Estimates for ideal, clean interfaces

estimated r²SCAN+rVV10 run on P4/mmm FePt(101) on Pnma MgB4(001) (remark: this method failed a lab check: work of separation) finished: work of separation per unit area = 2.86 J/m²
estimated r²SCAN+rVV10 run on L12 HfIr3(111)/trigonal SiO2(10-10) interface (remark: this method failed a lab check: work of separation) finished: work of separation per unit area = 3.22 J/m²
estimated r²SCAN+rVV10 run on hexagonal WN(10-10)/δ-Ni2Si(101) interface finished: work of separation per unit area = 1.86 J/m²
estimated r²SCAN+rVV10 run on orthorhombic Pd2B(110)/cubic Nb3Ge(111) interface finished: work of separation per unit area = 3.52 J/m²
estimated r²SCAN+rVV10 run on P42/mnm RuO2(110) on Fm-3m CaTe(100) (remark: this method failed a lab check: work of separation) finished: work of separation per unit area = 1.11 J/m²
estimated r²SCAN+rVV10 run on orthorhombic OsAs2(010)/hexagonal LiO(11-20) interface finished: work of separation per unit area = 0.87 J/m²
estimated r²SCAN+rVV10 run on cubic ScSe(100)/α-W(111) interface finished: work of separation per unit area = 2.63 J/m²
estimated r²SCAN+rVV10 run on cubic GaN(100)/cubic InAs(110) interface finished: work of separation per unit area = 2.34 J/m²
estimated r²SCAN+rVV10 run on rhombohedral LiPb(11-20)/tetragonal CuAlS2(110) interface (remark: this method failed a lab check: work of separation) finished: work of separation per unit area = 0.66 J/m²
estimated r²SCAN+rVV10 run on α-Al(100)/ZrSi2-type HfGe2(010) interface finished: work of separation per unit area = 2.3 J/m²
estimated r²SCAN+rVV10 run on cubic Ir(100)/rhombohedral BaSnF6(10-10) interface (remark: this method failed a lab check: work of separation) finished: work of separation per unit area = 0.42 J/m²
estimated r²SCAN+rVV10 run on tetragonal PdHg(101)/monoclinic TiO(20-1) interface finished: work of separation per unit area = 2.16 J/m²
estimated r²SCAN+rVV10 run on cubic CaSe(100)/half-Heusler VFeSb(110) interface finished: work of separation per unit area = 0.86 J/m²
estimated r²SCAN+rVV10 run on Pm-3m PdCu3(100) on Pmmn Cu3Al(001) finished: work of separation per unit area = 3.47 J/m²
estimated r²SCAN+rVV10 run on orthorhombic ScGe2(010)/cubic BaSe(100) interface (remark: this method failed a lab check: work of separation) finished: work of separation per unit area = 0.61 J/m²
estimated r²SCAN+rVV10 run on orthorhombic LaYO3(100)/antifluorite K2Te(110) interface finished: work of separation per unit area = 0.94 J/m²
estimated r²SCAN+rVV10 run on rhombohedral CdCl2(0001)/trigonal Sm2O2S(01-11) interface finished: work of separation per unit area = 0.34 J/m²
estimated r²SCAN+rVV10 run on I4/mmm Tb2O2Te(101) on F-43m CuCl(111)A finished: work of separation per unit area = 0.77 J/m²
estimated r²SCAN+rVV10 run on delafossite PtCoO2(01-12)/CsCl-type PrHg(110) interface finished: work of separation per unit area = 2.77 J/m²
estimated r²SCAN+rVV10 run on orthorhombic Sr3As4(010)/orthorhombic Sr3P4(010) interface finished: work of separation per unit area = 1.22 J/m²
estimated r²SCAN+rVV10 run on δ-Ni2Si(100)/orthorhombic Ta5B6(010) interface finished: work of separation per unit area = 5.07 J/m²
estimated r²SCAN+rVV10 run on orthorhombic LaRh(010)/trirutile MgSb2O6(001) interface (remark: this method failed a lab check: work of separation) finished: work of separation per unit area = 3.76 J/m²
estimated r²SCAN+rVV10 run on 413 MAX phase AlTi4N3(0001)/tetragonal AuI(001) interface (remark: this method failed a lab check: work of separation) finished: work of separation per unit area = 2.1 J/m²
estimated r²SCAN+rVV10 run on tetragonal YB4(001)/tetragonal BaS3(001) interface (remark: this method failed a lab check: work of separation) finished: work of separation per unit area = 3.15 J/m²
estimated r²SCAN+rVV10 run on cubic Laves phase HfMo2(100)/hexagonal MnAs(10-10) interface finished: work of separation per unit area = 3.12 J/m²
estimated r²SCAN+rVV10 run on C15 YRh2(111)/cubic ScPt(111) interface finished: work of separation per unit area = 3.3 J/m²
estimated r²SCAN+rVV10 run on HfGeO4(112)–Pt3Sn(111) interface (remark: this method failed a lab check: a work of adhesion's change between two substrates) finished: interface separation energy = 1.31 J/m²
estimated r²SCAN+rVV10 run on R-3c TeO3(10-11) on P63/mmc MgMoN2(0001) finished: work of separation per unit area = 4.42 J/m²
estimated r²SCAN+rVV10 run on NbB(111)–Au(111) interface (remark: this method has passed no lab check, and failed one on pairs that react) finished: interface separation energy = 2.87 J/m²
estimated r²SCAN+rVV10 run on hexagonal Re(0001)/orthorhombic Ni3B(010) interface finished: work of separation per unit area = 5.19 J/m²
estimated r²SCAN+rVV10 run on A15 Nb3Te(110)/rhombohedral B6As(10-11) interface (remark: this method failed a lab check: work of separation) finished: work of separation per unit area = 5.15 J/m²
estimated r²SCAN+rVV10 run on rhombohedral Bi(0001)/cubic ScAl3(110) interface finished: work of separation per unit area = 1.16 J/m²